Machine-learning estimates, not calculations

Calculations on P42/mnm IrO2(110) on Pm-3m Na3OCl(100) with estimated r2SCAN+rVV10 (remark: this method failed a lab check: work of separation) yield a separation work of 1.82 J/m2.

With estimated r2SCAN+rVV10, we obtain for P63/mcm Ti5Si3(10-10) on I4/m Nb5Te4(100) a separation work of 1.75 J/m2.

With estimated r2SCAN+rVV10, we obtain for trigonal Ag2F(10-10) on top of tetragonal LaOF(100) (remark: this method failed a lab check: work of separation) a separation work of 1.32 J/m2.

With estimated r2SCAN+rVV10, we obtain for rock-salt LaBi(100) on top of rock-salt LiI(100) (remark: this method failed a lab check: work of separation) a separation work of 0.31 J/m2.

Calculations on Pm-3m LaMg(110) on Pmc21 AlInN2(100) [wurtzite (11-20)] with estimated r2SCAN+rVV10 (remark: this method failed a lab check: work of separation) yield a separation work of 2.56 J/m2.

With estimated r2SCAN+rVV10, we obtain for hexagonal TaB2(0001) on top of antiperovskite K3OI(100) (remark: this method failed a lab check: work of separation) a separation work of 1.58 J/m2.

Calculations on I4/mmm KrF2(112) on P212121 ZnO2H2(001) with estimated r2SCAN+rVV10 yield a separation work of 0.61 J/m2.

Calculations on Fd-3m LuRh2(111) on Fd-3m LaRh2(111) with estimated r2SCAN+rVV10 yield a separation work of 4.17 J/m2.

With estimated r2SCAN+rVV10, we obtain for Pm-3m LuPd(111) on Fd-3m Ge(111) (remark: this method failed a lab check: work of separation) a separation work of 2.34 J/m2.

With estimated r2SCAN+rVV10, we obtain for tetragonal Mo5Si3(100) on top of tetragonal TaP(001) a separation work of 5.02 J/m2.

With estimated r2SCAN+rVV10, we obtain for I4/m Nb5Se4(100) on P6/mmm TaB2(10-11) a separation work of 0.9 J/m2.

Calculations on tetragonal CuAl2(101) on top of orthorhombic SrNbO3(100) with estimated r2SCAN+rVV10 yield a separation work of 1.82 J/m2.

With estimated r2SCAN+rVV10, we obtain for rock-salt PaN(111) on top of rhombohedral InSe(0001) (remark: this method failed a lab check: work of separation) a separation work of 2.11 J/m2.

With estimated r2SCAN+rVV10, we obtain for cubic Fe(111) on top of orthorhombic BiF3(101) (remark: this method failed a lab check: work of separation) a separation work of 1.46 J/m2.

With estimated r2SCAN+rVV10, we obtain for Pnma PdSi(011) on F-43m BAs(111)B (remark: this method failed a lab check: work of separation) a separation work of 2.24 J/m2.

Calculations on Fm-3m Cu(111) on Pbam Pb3O4(110) with estimated r2SCAN+rVV10 (remark: this method failed a lab check: work of separation) yield a separation work of 1.12 J/m2.